According to ML-r2SCAN+rVV10, YBa$_3$Bi$_2$ in C2/c has a minimum unscreened ħω_p over polarizations of 0.90 eV. At the ML-r2SCAN meta-GGA level, Fe$_2$Ta$_2$O$_7$ (110) in Cmcm shows an occupied surface-state level above the bulk VBM of 0.184 eV. According to ML-r2SCAN+U shifted to the HSE06 gap, Sr$_2$Fe$_2$LuF$_{11}$ in P3$_2$ has a birefringence Δn at long wavelengths of 0.0084. According to ML-r2SCAN+rVV10 and r2SCAN, Na6Cd3SeS6O2 in P21 has a maximum longitudinal piezoelectric voltage coefficient g$_{33}$* of 104 mV m/N. According to ML-r2SCAN+rVV10, Ge$_2$AsSe$_3$ in P$\bar{3}$m1 has a Poisson's ratio ν of 0.258. According to ML-r2SCAN+U, Cs$_7$NaCu$_2$SnO$_8$ in P1 has a volume dependence of the magnetic moment, ∂ln m/∂ln V of 0.06. According to ML-r2SCAN meta-GGA, Co$_3$Bi$_4$O$_6$F$_6$ in R3 has a magnon bandwidth of 27 meV. At the ML-r2SCAN meta-GGA level, Sr3(BO3)2 in Pnnm shows an average sound velocity of 3.32 km/s. According to ML-r2SCAN+rVV10, CsMgI$_3$ in P6$_3$/mmc has a band gap pressure coefficient of -81 meV/GPa. According to ML-r2SCAN+rVV10 shifted to the HSE06 gap, BiCaSe$_2$I in C2/m has a zero-frequency electronic refractive index of 2.75. According to ML-r2SCAN meta-GGA, Ge$_3$Bi$_{12}$Pd$_{18}$Rh$_2$ in Cm has a total magnetic moment per atom of 0.000 μB/atom. According to ML-r2SCAN meta-GGA, La$_3$NO$_3$ in Pnma (300 K) has a median speed of heat-carrying phonons of 2.28 km/s. According to ML-r2SCAN meta-GGA, La2RuCuC in P4/mmm has a resistivity–mean free path product (ρλ) of 15.0 ×10⁻¹⁶ Ω m². According to ML-r2SCAN meta-GGA, MnCr$_4$N$_4$ in R3m has a total magnetic moment per atom of 0.001 μB/atom. At the ML-r2SCAN meta-GGA level, HfV in Pmma shows an atomisation energy per atom including spin-orbit effects of 5.32 eV per atom. At the ML-r2SCAN meta-GGA level, Sc$_4$NiIn$_3$ in P4/mmm shows an absorption cross section per particle volume (C$_{abs}$/V) for a small sphere immersed in water, 700 to 1350 nm of 7.40 μm²/μm³. At the ML-r2SCAN meta-GGA level, CaYZn$_2$ in P4/mmm shows an absorption cross section per particle volume (C$_{abs}$/V) for a small sphere immersed in water, 700 to 1350 nm of 8.7 μm²/μm³. According to ML-r2SCAN meta-GGA, Ni$_6$AgBi$_2$ in P$\bar{6}$2m has a single-crystal elastic constant C12 of 111 GPa. According to ML-r2SCAN+rVV10, CsNpCl$_6$ (10$\bar{1}$4) in R$\bar{3}$m has a predicted electronic band gap of the surface of 0.94 eV. At the ML-r2SCAN+rVV10 level, YAuSiSe3 in Pnma shows an atomisation energy per atom including spin-orbit effects of 4.44 eV per atom. At the ML-r2SCAN+rVV10 level, Tl2ZnNbSe4 in Fddd shows a phonon cutoff frequency of 315 cm⁻¹. At the ML-r2SCAN meta-GGA level, Po$_2$GeO$_2$ in P$\bar{3}$m1 shows a cohesion energy of 3.37 eV per atom. According to ML-r2SCAN+U and HSE06, La3Ga2CrO9 in Cmcm has a refractive index of 2.15. According to ML-HSE06 hybrid DFT, K9SrMo5MnO24 in P1 has a predicted minimum vertical gap between the valence and conduction bands of 2.68 eV.